Machine-learning estimates, not calculations

According to ML-estimated r2SCAN+rVV10, R3̄m RbTmO₂(101̄4) with a Pnma Ni₂Si(100) overlayer (remark: this method failed a lab check: work of separation) has a separation work of 1.68 J/m². At the ML-estimated r2SCAN+rVV10 level, Fm3̄m SnTe(100) with a P6₃/mmc CuS(0001) overlayer (remark: this method failed a lab check: work of separation) shows a separation work of 0.89 J/m². According to ML-estimated r2SCAN+rVV10, Pa-3 PdSb2(110) on Fm-3m Ir(110) has a separation work of 3.89 J/m². At the ML-estimated r2SCAN+rVV10 level, Pbca PdS₂(001) with a Pbam Bi₂Al₄O₉(001) overlayer shows a separation work of 0.34 J/m². According to ML-estimated r2SCAN+rVV10, R-3c GaF3(01-12) on Fdd2 Au2O3(110) has a separation work of 1.2 J/m². According to ML-estimated r2SCAN+rVV10, P3̄m1 MgO₂H₂(0001) with a P6₃/mmc Zr₂N₂S(0001) overlayer has a separation work of 0.64 J/m². According to ML-estimated r2SCAN+rVV10, P2₁/c MoO₂(101̄) with an I4/mcm Mo₅Ge₃(101) overlayer has a separation work of 2.49 J/m². At the ML-estimated r2SCAN+rVV10 level, Zr(0001) on Ta2C(01−11) (anti-CdI2 structure) (remark: this method has passed no lab check, and failed one on pairs that react) shows an ideal work of separation (W_sep) of 4.16 J/m². At the ML-estimated r2SCAN+rVV10 level, B-terminated ZrB₂(0001) (aluminium diboride type) with an Au(111) overlayer (remark: this method has passed no lab check, and failed one on pairs that react) shows an ideal work of separation (W_sep) of 2.75 J/m². At the ML-estimated r2SCAN+rVV10 level, Im3̄m Nb(111) with a P2₁/c MoO₂(101̄) overlayer shows a separation work of 3.4 J/m². At the ML-estimated r2SCAN+rVV10 level, Fm3̄m LiI(110) with a Fd3̄m MgRh₂O₄(110) overlayer shows a separation work of 1.48 J/m². According to ML-estimated r2SCAN+rVV10, P2₁/m V₂O₅(001) with a Fm3̄m Pt(110) overlayer (remark: this method failed a lab check: work of separation) has a separation work of 0.96 J/m². According to ML-estimated r2SCAN+rVV10, F4̄3m GaAs(100) with a C2/c CaAl₄O₇(110) overlayer has a separation work of 1.16 J/m². At the ML-estimated r2SCAN+rVV10 level, I4/mcm Fe₂B(211) with a P4₂/mnm MoO₂(101) overlayer shows a separation work of 2.3 J/m². At the ML-estimated r2SCAN+rVV10 level, R3̄m RbTmS₂(101̄4) with a R3̄m RbSmS₂(101̄4) overlayer shows a separation work of 0.99 J/m². According to ML-estimated r2SCAN+rVV10, Pm3̄m ZrIr₃(110) with an I4/mmm Y₂BiO₂(001) overlayer has a separation work of 3.5 J/m².